{"compound": "Gd5BaSi2BO21", "space_group": "P-1", "method": "ML-r²SCAN with spin–orbit coupling", "magnitude of the valence-band spin splitting [meV]": 0.00}
{"compound": "CsBr2", "space_group": "I4/mmm", "method": "ML-r²SCAN with spin–orbit coupling", "magnitude of the valence-band spin splitting [meV]": 0.00}
{"compound": "K3Co2Ga2O6F7", "space_group": "C2/m", "method": "ML-r²SCAN with spin–orbit coupling", "magnitude of the valence-band spin splitting [meV]": 0.00}
{"compound": "Rb8Ge8SbAs7O40", "space_group": "I4_1/amd", "method": "ML-r²SCAN with spin–orbit coupling", "magnitude of the valence-band spin splitting [meV]": 0.00}
{"compound": "WSeS", "space_group": "P-6m2", "method": "ML-r²SCAN with spin–orbit coupling", "magnitude of the valence-band spin splitting [meV]": 90.03}
{"compound": "CuLa3SiS7", "space_group": "P6_3", "method": "ML-r²SCAN with spin–orbit coupling", "magnitude of the valence-band spin splitting [meV]": 22.08}
{"compound": "C16H13F6N5O", "space_group": "P1", "method": "ML-r²SCAN with spin–orbit coupling", "magnitude of the valence-band spin splitting [meV]": 0.01}
{"compound": "MgCuBr3", "space_group": "C2/m", "method": "ML-r²SCAN with spin–orbit coupling", "magnitude of the valence-band spin splitting [meV]": 0.00}